* RuZn3 on BeTe(001): ML-r2SCAN interfacial energy per unit area (γ_int) 0.8 J m-2
* Sc₃CoIr₂Sn₃ in R3m, no. 160: ML-r2SCAN plasma frequency ω_p 2.4 eV
* Ta(110)/SrO-terminated SrTiO₃(001) (cubic perovskite structure): ML-r2SCAN+rVV10 with HSE06 band edges n-type Schottky barrier -0.1 eV
* a-Si₆₉La₂₁Pd₁₀: ML-r2SCAN (remark: a learned potential made the glass) formation energy -0.3 eV/atom
* Ti(SeO₃)₂ in P2₁/c, no. 14: ML-r2SCAN electronic dielectric constant 4.3
* In3Ga5O12 in Ia-3d, (110) surface, from the bulk band edges: ML-r2SCAN VBM depth below vacuum 7.6 eV
* HfFe₃Si₂(201) surface in C2/m, no. 12: ML-r2SCAN γ_surf 2.2 J m-2
* Ca₂In/ZnTe(001) metal-semiconductor junction: ML-r2SCAN interfacial energy per unit area (γ_int) -1.8 J m-2